Surrogate-model predictions for materials that may not exist (not first-principles results).

## β-(AlxIn1−x)2O3 (x = 0.75)/β-Al1.25In0.5Ga0.25O3 heterojunction, strained to β-Ga2O3 (010)
an ML model of a dielectric-dependent hybrid + spin-orbit coupling results
remark: this method failed a lab check
band offset CBM(β-Al1.25In0.5Ga0.25O3) − CBM(β-Al1.5In0.5O3): -0.42 eV

## Sr2P4Rh3Au3 (No. 119)
ML-r2SCAN results
ΔH_f: -0.76 eV/atom

## Yb2Hf5Mn4CoAu6 (No. 123), Hf–Mn antisite pair, charge: 0
ML-r2SCAN results
total energy change on exchanging the positions of two nearby atoms: 0.25 eV

## Cs2Rh2Cu4Zn5 (No. 139)
ML-PBEsol results
shear modulus μ: 18.0 GPa

## Mn7Al30GaCu8 (No. 40)
ML-r2SCAN results
ω_p: 2.25 eV

## VCoSi on InGaP2(001)
ML-r2SCAN results
interfacial energy: 1.28 J/m2

## CsHoP4O12 (No. 85)
ML-r2SCAN results
average electron effective mass: 0.53 mₑ

## LiPd2Mg(118) (No. 139)
ML-r2SCAN results
surface energy σ: 1.34 J/m2

## H3ZrN4 (R-3m)
ML-r2SCAN results
shear modulus μ: 16.5 GPa

## amorphous Te-As-Ge (17 at.% As and 11 at.% Ge, balance Te)
ML-r2SCAN results
remark: a learned potential made the glass
static dielectric constant: 27.4

## HfGeTe4(010) (Cmc21) grown on CaZnF4(001) (I41/a)
ML-r²SCAN+rVV10 with HSE06 band edges results
band offset VBM(HfGeTe4) − VBM(CaZnF4): 5.52 eV

## InTeSb (No. 198)
ML-r2SCAN results
estimated E_gap: 0.08 eV

## Sb5CuIn6(001) (No. 59)
ML-RPBE results
ΔE_H (RPBE): 0.27 eV

## LaAlO3/LaLuO3 heterojunction, strained to NdScO3 (001)
an ML model of a dielectric-dependent hybrid + spin-orbit coupling results
remark: this method failed a lab check
band offset CBM(LaLuO3) − CBM(LaAlO3): 1.59 eV

## Hf7H23C12S5N5 (No. 143)
ML-HSE06 results
estimated E_gap: 2.19 eV

## Si1−xGex (x = 0.53125)/Si0.78125Ge0.15625Sn0.0625 heterojunction, strained to Si0.5Ge0.5 (110)
ML-HSE06 + spin-orbit coupling results
remark: this method failed a lab check
band offset CBM(Si0.78125Ge0.15625Sn0.0625) − CBM(Si0.46875Ge0.53125): -0.18 eV

## I4/mmm WSi2(101) on P63/mmc CuScO2(10-10)
ML-r²SCAN+rVV10 with HSE06 band edges results
remark: this method failed a lab check
electron barrier height: 1.63 eV

## Ni3La on amorphous HfO2 with 4.5 O/nm² between them
ML-r2SCAN results
remark: a learned potential made the glass; this method failed a lab check
effective work function (EWF): 3.83 eV

## Ba16Re6O37 (No. 12)
ML-r2SCAN results
effective mass of holes: 10.4 mₑ

## Ta2Sb4O11 (No. 160)
ML-PBEsol+U results
high-frequency relative permittivity: 5.25

## TiSiAl2 (No. 123)
ML-r2SCAN results
electron-phonon resistivity at 300 K: 11.4 μΩ cm

## Ra3SrTa2O9 (P63/mmc), Ra migration by the vacancy mechanism, charge: 2, path: the easiest
ML-r²SCAN on a learned potential's paths results
barrier height for migration: 2.13 eV

## KxNa1−xNbO3 (x = 0.5)/LaAlxY1−xO3 (x = 0.5) heterojunction, strained to Ba0.5Pb0.5GeO3 (001)
an ML model of a dielectric-dependent hybrid + spin-orbit coupling results
remark: this method failed a lab check
band offset CBM(LaAl0.5Y0.5O3) − CBM(K0.5Na0.5NbO3): 3.56 eV

## Mn4Cr2Fe6Ir3Rh (R-3m)
ML-r2SCAN results
K_0: 169 GPa